Estimated by a model fitted to DFT

When an interstitial manganese atom adjacent to boron substituting for silicon in 4H-silicon carbide (space group #186) is calculated with ML-estimated DFT-HSE06 (remark: shallow levels aren't counted), the (0/-) defect level above the top of the valence band is 2.95 eV.
We ran estimated DFT-HSE06 on an interstitial vanadium atom adjacent to arsenic substituting for oxygen in monoclinic hafnia (space group #14) (remark: shallow levels aren't counted) and found that its (4+/2+) defect level above the top of the valence band is 1.67 eV.
We ran ML-estimated DFT-HSE06 on magnesium substituting for aluminum adjacent to iron substituting for aluminum in wurtzite aluminum nitride (remark: shallow levels aren't counted) and found that its (-/2-) defect level above the top of the valence band is 3.98 eV.
When an interstitial carbon atom adjacent to a vacant oxygen site in monoclinic zirconium dioxide is calculated with ML-DFT-HSE06 (remark: shallow levels aren't counted), the (4+/2+) defect level above the top of the valence band is 2.35 eV.